README: all listed values are machine-learned estimates of what the stated method would give and should not be cited as calculations or measurements. Some random noise has been added.

Note that the estimated HSE06 complex binding energy (sum of the two neutral formation energies minus that of the neutral pair) for interstitial Co with the O vacancy as its nearest neighbour in litharge-type SnO is 1.1 eV.
Next is the vacancy-centred Te2S2V cluster in germanium (remark: all defects neutral), where estimated HSE06 puts the total binding energy at 9.0 eV.
In estimated HSE06, the pair dissociation energy (energy needed to split the neutral pair into isolated neutral defects) associated with a single Pd atom replacing Si and the Mg-on-Si substitution side by side in SiGe (F-43m) is 0.58 eV.
Evaluating the relaxed separation energy per unit area for Au(001) on Sc2O3(110) (bixbyite structure) with 8.8 atoms/nm² of N trapped beneath the film (remark: this method failed a lab check: a work of adhesion's change between two substrates) with estimated r2SCAN+rVV10 gives about 0.34 J/m2.
Estimated relaxed work of separation (cost per unit area of detaching the film, with the impurity on the more favourable face) for the In(101)/MoC(10-11) (tungsten carbide structure) junction incorporating an amount of F equivalent to 1.25 ML (remark: this method has passed no lab check, and failed one on pairs that react) (estimated r2SCAN+rVV10): 1.3 J/m2.
Estimated r2SCAN puts the relaxed film-substrate work of separation for Al(001) on rutile-type TiO2(110) with 4.2e14 atoms/cm² of F trapped beneath the film (remark: not checked against measurements) at 1.3 J/m2.
If you need the pair stabilization energy (energy saved by combining two neutral defects into a neutral complex) for the Pt_i defect with the Hf_Ge substitutional defect as its nearest neighbour in germanium, estimated HSE06 gives 2.21 eV.
Our estimated HSE06 estimate of the pair binding strength (energy by which the neutral pair lies below its separate neutral constituents) for a single Sb atom replacing Ge as a nearest neighbour of the V_Si defect in SiGe, ordered as zinc blende (the real alloy is random) is 1.9 eV.
With estimated HSE06, the neutral-interstitial binding energy for the complex formed when the Au_i defect joins a vacancy decorated with two Be on adjacent substitutional sites in Ge is about 4.5 eV.
We consider a defect pair in SiGe, ordered as zinc blende (the real alloy is random) with one Ag atom in place of a host Si atom next to Sn occupying one Ge site, for which the estimated HSE06 binding energy (cost of moving the two defects far apart, all species neutral) is about 0.4 eV.
With estimated r2SCAN, the relaxed work of separation for molybdenum disilicide-type WSi2(110) covered first with 14.1 atoms/nm² of F and then with Pb(001) (remark: not checked against measurements) is about 0.9 J/m2.
For a single Ba atom replacing Si immediately neighbouring Ba on a host lattice site in silicon, the estimated HSE06 neutral complex binding energy is 2.6 eV.
Entry for substitutional In at the plane of contact between Hf5Ge3 and SiGe(001) (remark: an idealized interface): estimated r2SCAN segregation energy per atom (most stable interface position minus a position inside the semiconductor) = -1.0 eV.
Checked the estimated HSE06 defect-pair binding energy (all species neutral, positive for attraction) for N at an interstitial site and the Bi_N substitutional defect side by side in cubic BN and got 1.72 eV.
The table lists the estimated HSE06 attachment energy (one extra neutral interstitial joining a neutral cluster, positive if bound) for the vanadium interstitial held at a vacancy whose nearest neighbours include one Sb in Si as 2.26 eV.
Result for the F interstitial placed at the V2H-on-Si(001) interface (remark: an idealized interface), estimated r2SCAN level, segregation energy per atom (most stable interface position minus a position inside the semiconductor): -1.8 eV.
